Properties predicted by machine learning for real and hypothetical materials (not first-principles results).

* hexagonal DyW<sub>2</sub> (P6<sub>3</sub>/mmc): ML-DFT-PBEsol electrical resistivity at 300 K 41.5 μΩ-cm
* Hf5Ti8Al8Ge2C2N6 (C2/m): ML-DFT-r2SCAN electrical resistivity at 300 K 42.6 μΩ-cm
* tetragonal Cr<sub>2</sub>Ir<sub>4</sub>SeO<sub>15</sub> (P4/mmm): ML-DFT-r2SCAN electrical resistivity at 300 K 26.7 μΩ-cm
* La2Ag2Bi5NF23 (R3m): ML-DFT-r2SCAN electrical resistivity at 300 K 137 μΩ-cm
* monoclinic LaY<sub>3</sub>Co<sub>2</sub> (C2/m): ML-DFT-r2SCAN electrical resistivity at 300 K 134 μΩ-cm
* La5S6 (C2/m): ML-DFT-r2SCAN electrical resistivity at 300 K 32.7 μΩ-cm
* cubic SnPtSb (F-43m): ML-DFT-r2SCAN electrical resistivity at 300 K 21.6 μΩ-cm
* tetragonal TiZnAl<sub>2</sub> (P4/mmm): ML-DFT-r2SCAN electrical resistivity at 300 K 7.8 μΩ-cm